Estimates for ideal, clean interfaces

| compound | functional | remark | work of separation [J/m²] |
|---|---|---|---|
| CrB-type NiB(010) on cubic Ti2C(100) | surrogate r²SCAN+rVV10 | - | 4.49 |
| Fm-3m Rh(100) on Cmce BaB2Se6(001) | surrogate r²SCAN+rVV10 | this method failed a lab check: work of separation | 2 |
| Ca(111) on a TiB(101) substrate | surrogate r²SCAN+rVV10 | this method has passed no lab check, and failed one on pairs that react | 2.22 |
| cubic HfW2(100) on cubic PdCu3(110) | surrogate r²SCAN+rVV10 | - | 4.45 |
| CoAl(110) on an AlF3(01−12) substrate | surrogate r²SCAN+rVV10 | this method failed a lab check: a work of adhesion's change between two substrates | 0.45 |
| cubic AlAs(110) on tetragonal LaOF(101) | surrogate r²SCAN+rVV10 | - | 0.8 |
| fcc Pt(100) on cubic BaSe(100) | surrogate r²SCAN+rVV10 | this method failed a lab check: work of separation | 1.52 |
| P4/nmm BaHCl(101) on C2/m Y2Si2O7(110) | surrogate r²SCAN+rVV10 | - | 0.71 |
| SnSe(010) [Cmcm] on hexagonal Na3As(0001) | surrogate r²SCAN+rVV10 | - | 0.53 |
| rhombohedral ZnTiO3(0001) on zinc-blende ZnTe(111)B | surrogate r²SCAN+rVV10 | - | 0.96 |
| hexagonal CdSe(11-20) on cubic BaS(100) | surrogate r²SCAN+rVV10 | - | 0.4 |
| monoclinic CuAl(10-1) on scheelite CaWO4(101) | surrogate r²SCAN+rVV10 | this method failed a lab check: work of separation | 0.91 |